Surrogate-model predictions for real and hypothetical materials.

When tetragonal InGaP2 (100) [zincblende (110)] on a Sr2Hf5O9 (001) (P4/mmm) substrate is calculated with ML-r2SCAN+rVV10 (remark: this method failed a lab check), the ideal work of separation is 1.29 J/m2.
When 1L MoSe2 contacted by Pd (111) is calculated with ML-r2SCAN+rVV10 with HSE06 band edges (remark: this method failed a lab check), the electron injection barrier is 1.01 eV.
We ran ML-DFT-r2SCAN on Sr2Ge4TeO12 (P4/nbm) and found that its mh* is 3.3 m_e.
We ran ML-DFT-HSE06 on Al on Sn's site in Sn7GeO16 (Immm) (remark: further charges may be stable) and found that its ε(0/+) − Ev is 0.25 eV.
We ran ML-r2SCAN and PBEsol+U on CoInV3Se8 (R3m) and found that its static relative permittivity is 19.9.
When a F-for-Se substitution (F_Se) in Cu2CdSiSe4 (Pmn2_1) is calculated with ML-DFT-HSE06 (remark: further charges may be stable), the ε(-/0) − Ev is 1.46 eV.
We ran ML-r2SCAN+rVV10 with HSE06 band edges on an orthorhombic Cr3C2 (001) contact on orthorhombic Si2CN4 (100) (remark: this method failed a lab check) and found that its electron injection barrier is 3.00 eV.
We ran ML-DFT-r2SCAN on the V3Fe3Sn4 (11-20) surface (R3m) and found that its E_surf is 1.23 J/m2.
We ran ML-r2SCAN+rVV10 with HSE06 band edges on Fm-3m HfO2(111) on Cmcm CaSO4(100) and found that its valence band lineup (HfO2 measured from CaSO4) is 1.06 eV.
We ran ML-r2SCAN+rVV10 with HSE06 band edges on a cubic TiN (100) contact on rhombohedral NaTmS2 (0001) (remark: this method failed a lab check; 4f levels left out) and found that its electron injection barrier is 1.41 eV.
When AuSb2 deposited on AlN (10-10) is calculated with ML-r2SCAN with HSE06 band edges (remark: this method failed a lab check), the electron injection barrier is 2.71 eV.
When Pd13P2 (P-1) is calculated with ML-DFT-r2SCAN, the modulus of elasticity in shear is 32.8 GPa.
When a cubic Ca (110) contact on SiC (110) (F-43m) is calculated with ML-r2SCAN+rVV10 with HSE06 band edges (remark: this method failed a lab check), the electron injection barrier is 0.67 eV.
When crystalline MoTiC2 on amorphous ZrO2 with 7 O/nm² between them is calculated with ML-DFT-r2SCAN (remark: a learned potential made the glass; this method failed a lab check), the effective work function of the metal on the dielectric is 4.15 eV.
When La3UO4Cl4 (Pmm2) is calculated with ML-DFT-HSE06, the predicted electronic band gap is 1.97 eV.
We ran ML-r2SCAN on a learned potential's paths on vacancy-mediated Cu self-diffusion in Cu3AsO4 (I-42m) (path: the easiest) and found that its E_mig is 0.40 eV.
When ordered Ga0.25Al0.75N (Cm) is calculated with ML-DFT-HSE06, the predicted electronic band gap is 4.98 eV.
When MgGeAsP (I2_12_12_1) is calculated with ML-DFT-r2SCAN, the average electron effective mass is 0.35 m_e.
We ran ML-DFT-r2SCAN on MgGeSbPdPt3 (P21) and found that its E_f is -0.56 eV per atom.
We ran ML-r2SCAN+rVV10 on a dilute Al solute in Sc (R-3m) and found that its solution enthalpy referenced to the pure solute element is -0.93 eV.
When W2B deposited on GaN (000-1) is calculated with ML-r2SCAN with HSE06 band edges (remark: this method failed a lab check), the electron injection barrier is 0.41 eV.
When 1L SnO contacted by AuAl2 (111) is calculated with ML-r2SCAN+rVV10 with HSE06 band edges (remark: this method failed a lab check), the electron injection barrier is 1.62 eV.
We ran ML-DFT-r2SCAN on amorphous HfO2 with a crystalline Ti3ZrN4 overlayer (remark: a learned potential made the glass) and found that its work of separation W_sep without relaxation is 1.89 J/m2.
When a neutral In-site vacancy (V_In) in ordered In0.5Al0.5S (I4/mcm) (In-rich) is calculated with ML-r2SCAN+rVV10, the energy of formation is 0.70 eV.